Rough figures, taken from calculations and perturbed at random

| Compound | Symmetry | System | Method | Remark | Result |
|---|---|---|---|---|---|
| polar orthorhombic HfO2 | Pca2_1, No. 29 | defect pair of scandium substituting for hafnium and the oxygen vacancy | approximate HSE06 | - | binding energy (positive if they attract) (Sc_Hf(-1) + v_O(-2) → Sc_Hf–v_O(-3)) 0.44 eV |
| HfZrO4 | Pc, No. 7 | defect pair of magnesium substituting for hafnium and hydrogen in an interstitial position, an ordered alloy | approximate HSE06 | - | transition level above valence band (-1/-3) 4.57 eV |
| hexagonal La2O3 | P-3m1 | Ge on La's site next to Si on La's site | approximate HSE06 | - | transition level above valence band (0/-2) 4.2 eV |
| α-quartz SiO2 | - | defect pair of phosphorus substituting for silicon and hydrogen in an interstitial position | approximate HSE06 | - | binding energy (positive if they attract) (between neutral defects) 3.3 eV |
| alpha-Al2O3 | R-3c | N on O's site | approximate HSE06 | - | transition level above valence band (+2/+1) 1.16 eV |
| CaF2 | Fm-3m, No. 225 | defect pair of yttrium substituting for calcium and hydrogen in an interstitial position | approximate HSE06 | the host may rearrange around Y_Ca–H_i(-1); the host may rearrange around Y_Ca–H_i(-2) | transition level above valence band (-1/-2) 9.12 eV |
| bixbyite Sc2O3 | Ia-3, No. 206 | palladium diffusing interstitially, charge state +2, unpaired electrons: 2 | approximate HSE06 | If the spin changes on the way, to 0 unpaired electrons, the barrier in r2SCAN could be as low as 1.37 eV; If the spin changes on the way, to 0 unpaired electrons, the barrier in HSE06 could be as low as 1.28 eV | migration barrier (in all three dimensions) 1.99 eV |
| wurtzite AlN | P63mc | Ga on Al's site next to Li on Al's site | approximate HSE06 | - | transition level above valence band (0/-1) 1.5 eV |
| beta-Ga2O3 | C2/m, No. 12 | defect pair of iron substituting for gallium and hafnium substituting for gallium | approximate HSE06 | - | binding energy (positive if they attract) (Fe_Ga(0) + Hf_Ga(+1) → Fe_Ga–Hf_Ga(+1)) -0.45 eV |
| 4H-SiC | - | defect pair of boron substituting for silicon and oxygen in an interstitial position | approximate HSE06 | B_Si–O_i(+1) can rearrange into a lower defect; B_Si–O_i can rearrange into a lower defect | transition level below conduction band (+1/0) 2.27 eV |
| wurtzite GaN | P63mc | Mg on Ga's site next to Mg on Ga's site | approximate HSE06 | - | transition level above valence band (-1/-2) 1.47 eV |
| fcc Al | Fm-3m, No. 225 | migration of the W_Al–V_Al pair | approximate r²SCAN | - | migration barrier (in all three dimensions) 3.03 eV |